- melt-quenched amorphous lanthanum-titanium-silver (56 at.% La, 31 at.% Ti and 13 at.% Ag): ML-r2SCAN+rVV10 (remark: a learned potential made the glass) material density 6.20 g/cm^3